| Compound | Symmetry | System | Method | Ionization energy [eV] |
|---|---|---|---|---|
| (0001)-oriented HgMn(SO4)2 surface | P-3m1, #164 | from the bulk band edges | ML-HSE | 7.59 |